Estimated by a model fitted to DFT

monoclinic hafnium oxide in P2_1/c, tellurium hopping between interstitial positions, neutral; ML-predicted HSE06; migration barrier: 1.97 eV
AlN (aluminum nitride), tellurium atom occupying a nitrogen lattice site paired with a boron atom occupying an aluminum lattice site; estimated HSE06; binding energy (positive if they attract) (B_Al(0) + Te_N(+1) → B_Al–Te_N(+1)): 1.5 eV
InP (indium phosphide), niobium atom occupying an indium lattice site paired with a chlorine atom occupying a phosphorus lattice site; ML-predicted HSE06 (remark: shallow levels aren't counted); transition level below conduction band (+1/0): 0.21 eV
ceria (CeO2) in Fm-3m, P on O's site next to W on Ce's site; ML-predicted HSE06 (remark: shallow levels aren't counted); transition level above valence band (0/-1): 3.19 eV
rhombohedral lanthanum aluminate in R-3c, strontium atom occupying an aluminum lattice site paired with a sodium atom occupying a lanthanum lattice site; ML-HSE06 (remark: shallow levels aren't counted); transition level above valence band (0/-1): 0.64 eV
m-zirconia, vacant zirconium site paired with a carbon atom occupying an oxygen lattice site; estimated HSE06; binding energy (positive if they attract) (C_O(-2) + v_Zr(-4) → C_O–v_Zr(-6)): -1.48 eV
InGaZnO4 (IGZO) in P2/m, potassium atom occupying a gallium lattice site paired with a calcium atom occupying a gallium lattice site, an ordered alloy; ML-HSE06 (remark: shallow levels aren't counted); transition level above valence band (0/-1): 0.89 eV
beta-gallium oxide in C2/m, tantalum atom occupying a gallium lattice site paired with a beryllium atom occupying a gallium lattice site; ML-estimated HSE06 (remark: shallow levels aren't counted); transition level below conduction band (+2/+1): 3.83 eV
theta-alumina, magnesium atom occupying an aluminum lattice site paired with a beryllium atom occupying an aluminum lattice site; ML-estimated HSE06; binding energy (positive if they attract) (Be_Al(-1) + Mg_Al(-1) → Be_Al–Mg_Al(-2)): -0.49 eV
wurtzite ZnO in P63mc, Hf on Zn's site next to interstitial Li; ML-predicted HSE06; binding energy (positive if they attract) (Hf_Zn(+2) + Li_i(+1) → Hf_Zn–Li_i(+3)): -0.93 eV
rutile germanium dioxide in P4_2/mnm, tantalum atom occupying a germanium lattice site paired with an arsenic atom occupying a germanium lattice site; surrogate HSE06; binding energy (positive if they attract) (As_Ge(+1) + Ta_Ge(+1) → As_Ge–Ta_Ge(+2)): -0.24 eV
GaN (gallium nitride), niobium atom occupying a gallium lattice site paired with a hafnium atom occupying a gallium lattice site; ML-predicted HSE06; binding energy (positive if they attract) (Hf_Ga(+1) + Nb_Ga(0) → Hf_Ga–Nb_Ga(+1)): 0.33 eV
HfZrO4 (HZO) in Pc, silicon atom occupying a zirconium lattice site paired with a carbon atom occupying an oxygen lattice site, an ordered alloy; ML-HSE06; binding energy (positive if they attract) (C_O(+2) + Si_Zr(0) → C_O–Si_Zr(+2)): 2.7 eV
4H-silicon carbide, interstitial hydrogen paired with a sulfur atom occupying a silicon lattice site; surrogate HSE06; binding energy (positive if they attract) (S_Si(+2) + H_i(-1) → S_Si–H_i(+1)): 1.71 eV
cubic yttrium oxide in Ia-3, zirconium atom occupying an yttrium lattice site paired with a beryllium atom occupying an yttrium lattice site; ML-predicted HSE06 (remark: shallow levels aren't counted); transition level above valence band (+2/+1): 0.85 eV
molybdenite (molybdenum disulfide) in P6_3/mmc, carbon atom occupying a sulfur lattice site paired with an aluminum atom occupying a molybdenum lattice site; ML-estimated HSE06; binding energy (positive if they attract) (Al_Mo(-1) + C_S(0) → Al_Mo–C_S(-1)): 0.61 eV